Estimates, from a fitted model

# ML-estimated elastic constant C13 [GPa]; ML-estimated Debye temperature [K]; ML-estimated coefficient of thermal conductivity [W m⁻¹ K⁻¹]; ML-estimated α_L [ppm/K]
ZnWF6: 29.2, 270, 2.4, 15.9
SrYbSi4Sb7 [#186]: 24.1, 210, 1.6, 10.5
S0.46Al1.54 [#123]: 44.8, 440, 28, 15.6
Ba3Zr2O7: 71, 460, 2.3, 9.5
Li4Pd3Si: 50, 280, 32, 20.0
CsPd0.1Ni0.9Cl3: 10.4, 180, 0.8, 30.6
HoTm3Si2Ru2: 70, 260, 5.4, 9.9
MnTa2In2S9: 23.0, 240, 1.4, 10.3